Rough figures, taken from calculations and perturbed at random.

As for spinel MgSc2S4(110) grown on tetragonal Ga2AsP(112) [zincblende (110)], the valence band offset (MgSc2S4 relative to Ga2AsP) with approximate r2SCAN+rVV10 with HSE06 band edges comes out at -2.1 eV.
The donor level (1+/0) above Ev that approximate PBE0 assigns to a W–Sc defect pair (W_Hf–Sc_Hf) in HfZrO4 (Pc, long-range-ordered alloy) is about 3.53 eV.
In the approximate DFT-r2SCAN description of Hf migration by the vacancy mechanism in GaP (F-43m, zinc-blende, on Ga's site, paired with a vacancy of Ga, charge -2), the highest saddle-point energy for solute jumps is about 0.47 eV.
According to approximate DFT-HSE06, the triple donor level (3+/2+) below Ec for a N–N defect pair (N_Se–N_Se) in zinc-blende ZnSe (F-43m) (remark: the host may rearrange around N_Se–N_Se(+2)) equals about 1.52 eV.
Approximate DFT-r2SCAN predicts the ΔG_seg at grain boundaries for Cu with Ca in solid solution (550 K) to be -1.38 eV.
System: V_Rh-mediated Zn_Rh diffusion in fcc Rh (Fm-3m); functional: approximate DFT-r2SCAN; solute-vacancy binding energy (positive = attractive): about 0.0 eV.
Method: approximate DFT-r2SCAN; property: transition level (1+/1-) above Ev; structure: N on C's site next to interstitial O in 4H-SiC (P63mc); value: 1.28 eV.
In the approximate DFT-r2SCAN description of Cu with Zr in solid solution (500 K), the strongest segregation energy is about -1.2 eV.
The E_bind (neutral pair from neutral constituents, positive means attraction) obtained with approximate DFT-HSE06 for a vacancy of O next to interstitial H in InGaZnO4 (P2/m, an ordered alloy) is 1.03 eV.
We report the approximate DFT-HSE06 migration barrier in all three dimensions for Sb migration by the interstitial mechanism in ZnS (F-43m, zinc-blende, charge +1) as 0.98 eV.
